1. CuGaS (space group #63): ML-r²SCAN+SOC r2SCAN gap with SOC 0.27 eV
2. Rb<sub>2</sub>SnP<sub>2</sub> (space group #72): ML-r²SCAN+SOC r2SCAN gap with SOC 1.73 eV
3. RbBiSe2 (space group R-3m): ML-r²SCAN+SOC r2SCAN gap with SOC 0.95 eV
4. PbY<sub>2</sub>ThTe<sub>6</sub> (space group #12): ML-r²SCAN+SOC r2SCAN gap with SOC 1.18 eV
5. C<sub>16</sub>H<sub>10</sub>MnN<sub>6</sub>S<sub>2</sub> (space group #2): ML-r²SCAN+SOC r2SCAN gap with SOC 1.47 eV
6. LiPO<sub>3</sub> (lithium metaphosphate) (space group #14): ML-r²SCAN+SOC r2SCAN gap with SOC 6.65 eV
7. Ra<sub>2</sub>NBr (space group #166): ML-r²SCAN+SOC r2SCAN gap with SOC 1.04 eV
8. C<sub>9</sub>H<sub>21</sub>Cl<sub>2</sub>N<sub>3</sub>OPt (space group #2): ML-r²SCAN+SOC r2SCAN gap with SOC 3.11 eV